Estimates, from a fitted model

Columns: ML-estimated thermal conductivity [W/mK]; ML-estimated bulk modulus [GPa]; ML-estimated polycrystalline shear modulus [GPa]; ML-estimated energy of formation [eV/atom]
Ge2H3Bi3Se3O7: 0.97, 48.8, 23, -1.11
RbP2Se6 (Immm): 1.08, 13.2, 6.8, -0.44
BaSeS3: 0.91, 26.2, 14, -1.10
hexagonal YMnO2.7Cl0.3 (P63cm, no. 185): 3.38, 139, 59, -2.98
CrOF: 8.3, 126, 73, -2.65
Cs2Se3O10: 1.38, 17.8, 9, -1.14
BaCuO2: 2.77, 85, 38, -1.87
Cs7P3S11: 0.71, 13.8, 6.4, -1.20
NiRbSb: 11.8, 29.3, 13, -0.34
monoclinic As3In2Rb2 (P21/c, no. 14): 1.27, 26.9, 14, -0.49
Sn0.08Pb0.92S: 1.27, 51, 29, -0.50
Cu3Bi2Se5IBr4: 0.65, 24.2, 11, -0.41
Si2B2O7: 8.4, 80, 61, -2.92
AgRbSe: 0.88, 28.1, 14, -0.79
Cu3Sn5P6: 15.2, 71, 37, -0.14
Li2YScF8: 4.31, 77, 35, -3.98
PtSb3: 5.4, 111, 47, -0.41
Zn0.88Be0.12Se: 4.91, 68, 31, -0.88
MnTa2Se6: 3.46, 42.1, 22, -0.85
BiAgTeO: 0.61, 67, 21, -0.60
CoI3: 1.08, 14.0, 8, -0.26
NH5SbS3F: 0.94, 14.2, 7.3, -0.43
Si0.95Ge0.05O2: 4.72, 43.5, 43, -3.08
Tb0.95Sm0.05Si2Pt2: 18.5, 166, 45, -1.09